Machine-learning estimates for real and hypothetical materials (not simulated directly):

When a neutral Sc-site vacancy (V_Sc) in Au6 Ca5 Sc1 in Cmmm, no. 65 (at the Sc-rich extreme) is calculated with ML-r²SCAN, the formation enthalpy is 2.07 eV. We ran ML-r2SCAN+rVV10 on a neutral O vacancy in B2SO6 in P21/c (O-rich) and found that its formation enthalpy is 2.89 eV. When a neutral S-site vacancy (V_S) in Cu2 Mg1 S2 Se2 Si1 in Fmm2, no. 42 (at the S-rich extreme) is calculated with ML-r²SCAN, the formation enthalpy is 3.22 eV. When a neutral La vacancy in LaPd4As2 in P42/mnm (La-rich) is calculated with ML-r²SCAN, the formation enthalpy is 4.75 eV. When a neutral Ti-site vacancy (V_Ti) in Ge3 O16 Ti3 Zn4 in Imm2, no. 44 (at the Ti-rich extreme) is calculated with ML-r²SCAN, the formation enthalpy is 14.32 eV. We ran ML-HSE06 on a neutral O-site vacancy (V_O) in Mo4 Na2 O13 in P-1, no. 2 (at the O-rich extreme) and found that its formation enthalpy is 2.72 eV. We ran ML-r²SCAN on a neutral B-site vacancy (V_B) in B8 Ga2 Y5 in P4/mbm, no. 127 (at the B-rich extreme) and found that its formation enthalpy is 1.74 eV. When a neutral Ni vacancy in Ni5SnS2 in I4/mmm (Ni-rich) is calculated with ML-r2SCAN+rVV10, the formation enthalpy is 0.88 eV.